Q: What does ML-r2SCAN with HSE06 band edges give for the Ti₂AlC–BP(001) interface (remark: this method failed a lab check)?
A: The n-type Schottky barrier is 0.83 eV.

Q: What does ML-r2SCAN+rVV10 give for a-Hf₀.₆₃Ti₀.₃₇O₁.₁₅N₀.₅₆₇ (remark: a learned potential made the glass)?
A: The ρ is 7.97 g cm⁻³.

Q: What does ML-r2SCAN give for Sc₃Zn₂Si₃ (space group Cmcm, no. 63)?
A: The predicted bandgap energy is 0.00 eV.

Task: estimate the ML-r2SCAN+rVV10 result for YCr₁₀Hf₄S₂₄ (space group R-3m, no. 166).
Answer: formation energy per atom -1.32 eV/atom

Q: What does ML-r2SCAN give for EuNi₉In₂ (space group P4/mbm, no. 127)?
A: The formation energy per atom is -0.15 eV/atom.

Task: estimate the ML model of a learned potential result for amorphous Al12Ge7Te81.
Answer: ρ 5.32 g cm⁻³

Task: estimate the ML-r2SCAN+U+rVV10 result for Ti₃SBr₄F₃ (space group P3, no. 143).
Answer: mh 8.9 m0

Q: What does ML-r2SCAN give for the (02-21) surface of TiTaTe2 (space group R-3m)?
A: The Ead of H using r²SCAN is -0.54 eV.

Task: estimate the ML-r2SCAN, quasi-harmonic to first order result for BaY₂CaO₅ (space group Pnma, no. 62).
Answer: mean linear thermal expansion coefficient at room temperature from r2SCAN 11.0 ppm/K

Q: What does ML-r2SCAN+rVV10 give for an AgInO₂(01-12)/Rb₂O(110) junction, fit 3 (remark: this method failed a lab check)?
A: The ideal work of separation is 1.08 J m⁻².

Task: estimate the ML-r2SCAN+rVV10 result for Pt2Hg3S4 (space group C2/m).
Answer: predicted bandgap energy 0.00 eV

Q: What does ML-r2SCAN give for amorphous 85.7MgO-7.4Al₂O₃-6.9Ta₂O₅ (mol%) (remark: a learned potential made the glass)?
A: The formation energy is -2.88 eV/atom.

Task: estimate the ML-r2SCAN result for the (111) surface of PbHg3CdMg4Sn3O16 (space group P1).
Answer: surface energy 1.05 J m⁻²

Q: What does ML-HSE06+SOC give for AlAs0.5P0.5/In0.3125Al0.5625Ga0.125P on Al0.8125Ga0.1875P(110) (remark: this method failed a lab check)?
A: The conduction-band edge of In₀.₃₁₂₅Al₀.₅₆₂₅Ga₀.₁₂₅P above that of AlAs₀.₅P₀.₅ is 0.08 eV.

Q: What does ML-r2SCAN give for Be in Ti at 600 K?
A: The Gibbs energy of GB segregation is -0.38 eV.

Task: estimate the ML-RPBE result for LuFeCo(101) surface (space group Imma, no. 74).
Answer: carbon adsorption energy calculated with the RPBE functional 1.32 eV

Task: estimate the ML-r2SCAN+rVV10 result for the (001) surface of CuCrRhSe4 (space group Imma).
Answer: surface energy 0.90 J m⁻²

Q: What does ML-r2SCAN+rVV10 give for a Sr₂TiO₄(001)/SiGe(110) junction (remark: this method failed a lab check)?
A: The ideal work of separation is 1.09 J m⁻².

Task: estimate the ML-r2SCAN+rVV10 with HSE06 band edges result for Fm-3m PrH2(111) on F-43m ZnS(110) (remark: this method failed a lab check; 4f levels left out).
Answer: n-type Schottky barrier 0.92 eV

Task: estimate the ML-r2SCAN result for SnPtZn₄ (space group C2/m, no. 12).
Answer: plasma energy ħω_p 6.16 eV

Q: What does ML-r2SCAN give for Sr₂Rh₃PtSi₄ (space group P-4m2, no. 115)?
A: The plasma energy ħω_p is 4.16 eV.

Q: What does ML-r2SCAN give for Ni₃Be deposited on a-SiO₂ (remark: a learned potential made the glass)?
A: The unrelaxed work of adhesion is 1.03 J m⁻².

Q: What does ML-r2SCAN give for crystalline Mo3Ta on amorphous HfSiO4 with 2 O/nm² between them (remark: a learned potential made the glass)?
A: The unrelaxed work of adhesion is 1.67 J m⁻².

Q: What does ML-r2SCAN with HSE06 band edges give for the YCu₂–AlN(0001) interface (remark: this method failed a lab check)?
A: The n-type Schottky barrier is 2.73 eV.